These calculated values have been blurred a little, so none is exact

crystal  space group  system  method  remark  result
wurtzite gallium nitride  P6_3mc  pair made of Be at the Ga position and a vacant Ga site  approximate HSE06  Be_Ga–v_Ga can rearrange into a lower defect  binding energy (positive if they attract) (Fermi level at mid-gap) 0.08 eV
zinc-blende boron arsenide  -  pair made of a vacant B site and a H interstitial  approximate HSE06  -  binding energy (positive if they attract) (Fermi level at the conduction band's bottom) 1.77 eV
HfO2  Pca21  Si on Hf's site next to Sr on Hf's site  approximate HSE06  some electrons of Si_Hf–Sr_Hf(-4) may be the host's own  binding energy (positive if they attract) (Si_Hf(-2) + Sr_Hf(-2) → Si_Hf–Sr_Hf(-4)) -0.3 eV
hexagonal lanthanum oxide  -  pair made of Sr at the La position and Y at the La position  approximate HSE06  the host may rearrange around Sr_La–Y_La(+1)  binding energy (positive if they attract) (Sr_La(0) + Y_La(+1) → Sr_La–Y_La(+1)) 0.23 eV
beta-gallium oxide  C2/m  pair made of Li at the Ga position and a vacant O site  approximate HSE06  -  binding energy (positive if they attract) (Li_Ga(-2) + v_O(+2) → Li_Ga–v_O(0)) 2.21 eV
α-Al2O3  R-3c  Hf on Al's site next to Zn on Al's site  approximate HSE06  -  binding energy (positive if they attract) (Hf_Al(0) + Zn_Al(-1) → Hf_Al–Zn_Al(-1)) -0.16 eV
rock-salt magnesium oxide  -  pair made of Ga at the Mg position and a vacant O site  approximate HSE06  -  binding energy (positive if they attract) (between neutral defects) 1.8 eV
4H-silicon carbide  -  pair made of Ti at the Si position and a vacant C site  approximate HSE06  -  binding energy (positive if they attract) (Fermi level at the valence band's top) 1.12 eV
bixbyite In2O3  Ia-3  Si on In's site next to Sn on In's site  approximate HSE06  -  binding energy (positive if they attract) (Fermi level at mid-gap) -0.42 eV
rutile titanium dioxide  P4_2/mnm  pair made of a vacant O site and a vacant Ti site  approximate HSE06  sensitive to the host's soft mode; the host may rearrange around v_O–v_Ti(+2); a lower state of v_O–v_Ti(+2) may be missing; the host may rearrange around v_Ti(0)  binding energy (positive if they attract) (v_O(+2) + v_Ti(0) → v_O–v_Ti(+2)) 0.64 eV
wurtzite AlN  P63mc  B on Al's site next to Ga on Al's site  approximate HSE06  -  binding energy (positive if they attract) (B_Al(0) + Ga_Al(0) → B_Al–Ga_Al(0)) -0.11 eV
tetragonal tin monoxide  -  pair made of Na at the Sn position and a vacant Sn site  approximate HSE06  -  binding energy (positive if they attract) (Fermi level at the conduction band's bottom) -0.05 eV